Surrogate-model predictions for possibly hypothetical materials (not simulated directly)

cubic Pt₄YLa [F-43m, No. 216] by ML-PBEsol + spin-orbit coupling => electrical resistivity at 300 K 42 μΩ-cm
Sc3PdAg [Cmcm] by ML-r²SCAN => plasma energy 3.4 eV
RbLiThO3 [Cmcm], (001) surface by ML-r²SCAN => IP 3.9 eV
a-Si₀.₇₆Ca₀.₂₄O₁.₇₆ by ML-r²SCAN with HSE06's shift (remark: a learned potential made the glass; this method failed a lab check) => estimated optical gap E_opt from Tauc extrapolation 6.7 eV